Machine-learning estimates, not calculations

Zn(0001)/IrSi(011) interface / ML-estimated r²SCAN+rVV10 (remark: this method has passed no lab check, and failed one on pairs that react) / W_sep: 1.99 J/m²
cubic Ir(100) on top of hexagonal Nb5N6(10-12) / ML-estimated r²SCAN+rVV10 / W_sep: 3.49 J/m²
P42/n Nb3Si(100) on I-42m Cu2ZnGeS4(001) / ML-estimated r²SCAN+rVV10 (remark: this method failed a lab check: work of separation) / W_sep: 2.46 J/m²
I-4 Cu2ZnSnS4(100) on P63mc GaN(11-20) / ML-estimated r²SCAN+rVV10 / W_sep: 0.82 J/m²
cubic Ti3InN(100) on top of tetragonal BaTe3(001) / ML-estimated r²SCAN+rVV10 (remark: this method failed a lab check: work of separation) / W_sep: 2.41 J/m²
hexagonal Ru(10-11) on top of cubic Nb3Pt(100) / ML-estimated r²SCAN+rVV10 / W_sep: 5.56 J/m²
Fd-3m TiW(110) [bcc (110)] on I4/mmm NbPd3(101) / ML-estimated r²SCAN+rVV10 / W_sep: 4.41 J/m²
cubic Li(110) on top of orthorhombic CoB(210) / ML-estimated r²SCAN+rVV10 / W_sep: 2.61 J/m²
Pm-3m LaZn(110) on Fd-3m LaRh2(110) / ML-estimated r²SCAN+rVV10 / W_sep: 3.14 J/m²
rhombohedral NaHoS2(0001) on top of rhombohedral KBiS2(11-20) / ML-estimated r²SCAN+rVV10 / W_sep: 0.51 J/m²
orthorhombic Cr3C2(100) on top of hexagonal MoP(0001) / ML-estimated r²SCAN+rVV10 / W_sep: 5.35 J/m²
cubic RuAl(111) on top of orthorhombic Cu2GeTe3(101) / ML-estimated r²SCAN+rVV10 / W_sep: 3.41 J/m²
I4/mmm Pt2Si(112) on Fm-3m NaCl(100) / ML-estimated r²SCAN+rVV10 (remark: this method failed a lab check: work of separation) / W_sep: 0.41 J/m²
orthorhombic HfSi(210) on top of HfO2(010) [Pbca] / ML-estimated r²SCAN+rVV10 (remark: this method failed a lab check: work of separation) / W_sep: 1.78 J/m²
I4/mcm Fe2B(101) on Fm-3m Ag(111) / ML-estimated r²SCAN+rVV10 / W_sep: 2.32 J/m²
cubic Pd(111) on top of tetragonal Nb3Si2(100) / ML-estimated r²SCAN+rVV10 / W_sep: 4.49 J/m²